Machine-learning estimates, not calculations

Crystal; Functional; Remark; Work of interfacial separation [J/m2]
orthorhombic K2SO4 (100)/rhombohedral Bi2Se3 (0001); ML-predicted r²SCAN+rVV10; -; 0.16
orthorhombic MgGeN2 (120)/scheelite-type CaWO4 (101); ML-predicted r²SCAN+rVV10; -; 1.24
R-3m KBiS2(10-14) on Pnma ThS2(100); ML-predicted r²SCAN+rVV10; -; 0.41
P63/mmc Ti3Al(0001) on P4/mbm KAlF4(102); ML-predicted r²SCAN+rVV10; this method failed a lab check: work of separation; 0.61
NaCl-type InTe (111)/β-BaO2H2 (001); ML-predicted r²SCAN+rVV10; this method failed a lab check: work of separation; 0.36
hexagonal BaAg5 (10-10)/hexagonal WN (10-10); ML-predicted r²SCAN+rVV10; -; 1.67
cubic Ir (100)/orthorhombic Y4C5 (010); ML-predicted r²SCAN+rVV10; -; 4.47
P6/mmm TaB2(0001) on Cmc21 Al4CO4(110); ML-predicted r²SCAN+rVV10; this method failed a lab check: work of separation; 1.38
L12 ScRh3 (100)/B2 TmTl (110); ML-predicted r²SCAN+rVV10; -; 3.83
tetragonal Ti5Si4 (001)/tetragonal CoPt (001); ML-predicted r²SCAN+rVV10; -; 4.67
rhombohedral Ca2AsI (10-14)/cubic C (110); ML-predicted r²SCAN+rVV10; -; 1.32
cubic RbF (100)/low-BaSi2O5 (100); ML-predicted r²SCAN+rVV10; -; 0.51
body-centered cubic V (100)/cubic ZnTe (100); ML-predicted r²SCAN+rVV10; this method failed a lab check: work of separation; 2.22
I-42d ZnSiAs2(100) on Fd-3m Si(110); ML-predicted r²SCAN+rVV10; -; 1.56
tetragonal WSi2 (001)/cubic InSb (100); ML-predicted r²SCAN+rVV10; this method failed a lab check: work of separation; 1.42
orthorhombic Pd7Se4 (110)/hexagonal YSi2 (10-11); ML-predicted r²SCAN+rVV10; -; 2.46